## Nb4GeC2In [P-6m2]
ML-DFT (r2SCAN) results
C33: 278 GPa

## rhombohedral YMo6Ba8 intermetallic [R-3, rhombohedral]
ML-DFT (r2SCAN) results
C33: 43 GPa

## orthorhombic radium copper titanium selenide (RaCuTiSe3) [Cmcm, orthorhombic]
ML-DFT (r2SCAN) results
C33: 117 GPa

## orthorhombic Ni3O2(AsO3) [Pbam, orthorhombic]
ML-r2SCAN+U results
C33: 286 GPa